Estimated by a model fitted to DFT

formula & space group & system & theory & result \\
\hline
monoclinic hafnium dioxide & - & hafnium-site calcium adjacent to nitrogen at an interstitial site (Ca_Hf–N_i) & surrogate HSE06 & binding energy for Ca_Hf[2-] + N_i[3+] -> (Ca_Hf–N_i)[+] (positive if bound) 2.37 eV \\
h-boron nitride & - & boron-site silver adjacent to boron-site niobium (AgB–NbB) & ML-predicted HSE06 & binding energy for Ag_B[0] + Nb_B[2+] -> (Ag_B–Nb_B)[2+] (positive if bound) 1.46 eV \\
alpha-quartz SiO2 & P3221 & Nb on Si's site next to interstitial H & surrogate HSE06 & binding energy for Nb_Si[0] + H_i[-] -> (Nb_Si–H_i)[-] (positive if bound) 1.2 eV \\
CaF2 (calcium fluoride) & Fm-3m, #225 & calcium-site arsenic adjacent to calcium-site gallium (AsCa–GaCa) & ML-HSE06 & binding energy for As_Ca[2+] + Ga_Ca[+] -> (As_Ca–Ga_Ca)[3+] (positive if bound) -0.13 eV \\
α-aluminium oxide & R-3c, #167 & aluminum-site magnesium adjacent to aluminum-site tin (MgAl–SnAl) & estimated HSE06 & binding energy for Mg_Al[-] + Sn_Al[+] -> (Mg_Al–Sn_Al)[0] (positive if bound) 0.57 eV \\
beta-silicon nitride & - & silicon-site beryllium adjacent to silicon-site gallium (BeSi–GaSi) & ML-predicted HSE06 & binding energy for neutral pair from neutral constituents (positive if bound) 0.58 eV \\
β-gallia & - & gallium-site magnesium adjacent to gallium-site sodium (MgGa–NaGa) & surrogate HSE06 & binding energy for Mg_Ga[-] + Na_Ga[-] -> (Mg_Ga–Na_Ga)[2-] (positive if bound) -0.15 eV \\
InP (indium(III) phosphide) & - & indium-site antimony adjacent to a phosphorus monovacancy (SbIn–VP) & ML-estimated HSE06 & binding energy for Sb_In[+] + V_P[-] + e⁻ -> (Sb_In–V_P)[-] (positive if bound) 1.25 eV \\
alpha-stannous oxide & P4/nmm, #129 & oxygen-site nitrogen adjacent to iron at an interstitial site (N_O–Fe_i) & surrogate HSE06 & binding energy for neutral pair from neutral constituents (positive if bound) 1.4 eV \\
Ge (germanium) & - & substitutional sulfur impurity adjacent to sodium at an interstitial site (S_Ge–Na_i) & surrogate HSE06 & binding energy for S_Ge[0] + Na_i[+] + 2 e⁻ -> (S_Ge–Na_i)[-] (positive if bound) 0.68 eV \\
4H-SiC & P63mc & Sr on C's site next to Ti on Si's site & ML-predicted HSE06 & binding energy for Sr_C[0] + Ti_Si[0] -> (Sr_C–Ti_Si)[0] (positive if bound) 1.35 eV \\
CuAu-I ordered InGaAs2 & - & indium-site lanthanum adjacent to indium-site titanium (LaIn–TiIn), ordered arrangement of the alloy atoms & ML-predicted HSE06 & binding energy for Fermi energy at the valence band edge (positive if bound) 0.07 eV \\
ZnO (zinc(II) oxide) & - & zinc-site molybdenum adjacent to oxygen-site sulfur (MoZn–SO) & ML-estimated HSE06 & binding energy for Mo_Zn[+] + S_O[0] -> (Mo_Zn–S_O)[+] (positive if bound) 0.09 eV \\
hexagonal lanthanum(III) oxide & - & oxygen monovacancy adjacent to iron at an interstitial site (V_O–Fe_i) & ML-predicted HSE06 & binding energy for V_O[2+] + Fe_i[3+] -> (V_O–Fe_i)[5+] (positive if bound) -0.57 eV \\
AlN (aluminum nitride) & - & nitrogen-site iodine adjacent to beryllium at an interstitial site (I_N–Be_i) & ML-predicted HSE06 & binding energy for Fermi energy at the conduction band edge (positive if bound) 0.67 eV \\
InGaZnO4 (IGZO) & P2/m, #10 & indium-site hafnium adjacent to indium-site rhenium (HfIn–ReIn), ordered arrangement of the alloy atoms & surrogate HSE06 & binding energy for Hf_In[+] + Re_In[3+] -> (Hf_In–Re_In)[4+] (positive if bound) -0.63 eV \\
sinoite (disilicon dinitride oxide) & - & oxygen-site chlorine adjacent to an oxygen monovacancy (ClO–VO) & ML-HSE06 & binding energy for Cl_O[-] + V_O[2-] -> (Cl_O–V_O)[3-] (positive if bound) -0.22 eV \\
monoclinic zirconium oxide & - & zirconium-site phosphorus adjacent to oxygen-site silicon (PZr–SiO) & ML-HSE06 & binding energy for neutral pair from neutral constituents (positive if bound) 3.69 eV \\
GaN (gallium(III) nitride) & - & gallium-site hafnium adjacent to gallium-site yttrium (HfGa–YGa) & estimated HSE06 & binding energy for Hf_Ga[+] + Y_Ga[0] -> (Hf_Ga–Y_Ga)[+] (positive if bound) 0.07 eV \\
diamond cubic Si & Fd-3m & interstitial Cu next to interstitial Li & estimated HSE06 & binding energy for neutral pair from neutral constituents (positive if bound) 0.41 eV \\
argutite (germanium oxide) & - & oxygen-site gallium adjacent to germanium-site indium (GaO–InGe) & ML-predicted HSE06 & binding energy for Ga_O[5+] + In_Ge[-] -> (Ga_O–In_Ge)[4+] (positive if bound) 2.37 eV \\
HfZrO4 (HZO) & Pc, #7 & hafnium-site boron adjacent to hydrogen at an interstitial site (B_Hf–H_i), ordered arrangement of the alloy atoms & ML-HSE06 & binding energy for Fermi energy at the conduction band edge (positive if bound) 0.25 eV \\
GaSb (gallium antimonide) & - & antimony-site chlorine adjacent to gallium-site molybdenum (ClSb–MoGa) & surrogate HSE06 & binding energy for neutral pair from neutral constituents (positive if bound) 0.86 eV \\
2H-tungsten disulphide & P63/mmc, #194 & tungsten-site tin adjacent to tungsten-site zinc (SnW–ZnW) & ML-predicted HSE06 & binding energy for Sn_W[-] + Zn_W[0] -> (Sn_W–Zn_W)[-] (positive if bound) 0.52 eV \\
rhombohedral LaAlO3 & R-3c & In on Al's site next to a vacancy of La & estimated HSE06 & binding energy for In_Al[0] + V_La[-] -> (In_Al–V_La)[-] (positive if bound) 0.56 eV \\
ZnTe (zinc telluride) & - & zinc-site indium adjacent to zinc-site scandium (InZn–ScZn) & ML-HSE06 & binding energy for neutral pair from neutral constituents (positive if bound) 0.74 eV \\
anatase (titania) & - & titanium-site beryllium adjacent to carbon at an interstitial site (Be_Ti–C_i) & estimated HSE06 & binding energy for Fermi energy at mid-gap (positive if bound) 2.51 eV \\
zircon (ZrSiO4) & - & silicon-site niobium adjacent to silicon-site tin (NbSi–SnSi) & ML-predicted HSE06 & binding energy for neutral pair from neutral constituents (positive if bound) 0.11 eV \\
bixbyite In2O3 & Ia-3 & Mg on In's site next to S on O's site & surrogate HSE06 & binding energy for neutral pair from neutral constituents (positive if bound) 1.2 eV \\
zinc-blende SiGe & - & silicon-site hydrogen adjacent to nickel at an interstitial site (H_Si–Ni_i), ordered arrangement of the alloy atoms & ML-HSE06 & binding energy for H_Si[-] + Ni_i[0] -> (H_Si–Ni_i)[-] (positive if bound) 1.31 eV \\
molybdenite (molybdenum(IV) sulfide) & P63/mmc, #194 & fluorine at an interstitial site adjacent to lithium at an interstitial site (F_i–Li_i) & ML-HSE06 & binding energy for neutral pair from neutral constituents (positive if bound) 2.04 eV \\
zircon-type hafnium orthosilicate & - & silicon-site lanthanum adjacent to copper at an interstitial site (La_Si–Cu_i) & surrogate HSE06 & binding energy for La_Si[+] + Cu_i[2+] -> (La_Si–Cu_i)[3+] (positive if bound) 0.15 eV \\